Estimates, from a fitted model

ML-estimated band gap [eV]:
CdTe0.88S0.12 = 1.44
Ga1.95Ag0.02Se2.98 = 2.16
Na0.25Ag0.75Br = 2.80
R-3m VNBr = 1.13
Al1.02In1.96Ga0.918Ir0.102P4 = 2.10
BaBiS3 = 1.27
NaTe2O6 = 2.56
CsYb0.96Sc0.04ZnS3 = 2.65